Estimated by a model fitted to DFT

At the ML-r2SCAN+rVV10 level, Li2ZrF6(10-11) grown on BAs(110) shows a work of separation of 0.5 J/m².
According to ML-r2SCAN+rVV10, In(101) on IrO2(110) (rutile structure) (remark: this method has passed no lab check, and failed one on pairs that react) has a work of separation of 2.3 J/m².
According to ML-r2SCAN+rVV10, Ta2AlC(0001) grown on Nb3Pt(100) has a work of separation of 5.4 J/m².
According to ML-r2SCAN+rVV10, CeO2(111) grown on trigonal La2O3(01-11) has a work of separation of 1.6 J/m².
According to ML-r2SCAN+rVV10, Co2MnSi(110) grown on Pt(100) has a work of separation of 4.7 J/m².
At the ML-r2SCAN+rVV10 level, Pm-3m YMg(110) on Pna21 LiB3O5(100) (remark: this method failed a lab check: work of separation) shows a work of separation of 1.2 J/m².
At the ML-r2SCAN+rVV10 level, Pm-3n V3Si(100) on R-3m ScAlCO(01-12) (remark: this method failed a lab check: work of separation) shows a work of separation of 2.1 J/m².
According to ML-r2SCAN+rVV10, a film of Ca(111) on GaN(11−20) (remark: this method failed its lab check) has a work of separation of 2.1 J/m².
At the ML-r2SCAN+rVV10 level, Pm-3m ErMg(110) on P-3m1 Ti2O(0001) shows a work of separation of 3.1 J/m².
At the ML-r2SCAN+rVV10 level, TaNi3(010) grown on Au(110) shows a work of separation of 3.8 J/m².
At the ML-r2SCAN+rVV10 level, SiC(100) (F-43m) grown on Sr3BiN(110) shows a work of separation of 1.9 J/m².
According to ML-r2SCAN+rVV10, Fe3Si(100) grown on TiN(100) has a work of separation of 3.1 J/m².
At the ML-r2SCAN+rVV10 level, 6H SiC(0001)B grown on MgO2H2(0001) shows a work of separation of 1.1 J/m².
At the ML-r2SCAN+rVV10 level, β-W(100) grown on Ti2AlC(0001) shows a work of separation of 5.3 J/m².
At the ML-r2SCAN+rVV10 level, hexagonal Co(10-10) grown on ZrGe2(021) shows a work of separation of 2.9 J/m².
According to ML-r2SCAN+rVV10, a film of Ta(110) on C54-structured TiSi2(111) (remark: this method has passed no lab check, and failed one on pairs that react) has a work of separation of 4 J/m².
At the ML-r2SCAN+rVV10 level, CoGa(110) grown on Cu3NbSe4(110) (remark: this method failed a lab check: work of separation) shows a work of separation of 1.1 J/m².
At the ML-r2SCAN+rVV10 level, a film of CuPd(110) on TeO2(101) (remark: this method failed a lab check: a work of adhesion's change between two substrates) shows a work of separation of 1 J/m².
At the ML-r2SCAN+rVV10 level, InSb(100) grown on NaBr(100) shows a work of separation of 0.2 J/m².
According to ML-r2SCAN+rVV10, CaF2(110) grown on B6As(10-11) has a work of separation of 0.4 J/m².
According to ML-r2SCAN+rVV10, LiZnP(110) grown on BAs(110) has a work of separation of 0.9 J/m².
At the ML-r2SCAN+rVV10 level, TaC(100) grown on PbI2(0001) (remark: this method failed a lab check: work of separation) shows a work of separation of 0.4 J/m².
According to ML-r2SCAN+rVV10, Ag(110) grown on AlSb(111)A (remark: this method failed a lab check: work of separation) has a work of separation of 1.3 J/m².
At the ML-r2SCAN+rVV10 level, a film of Cu(001) on MoB2(01−12) (remark: this method has passed no lab check, and failed one on pairs that react) shows a work of separation of 3.4 J/m².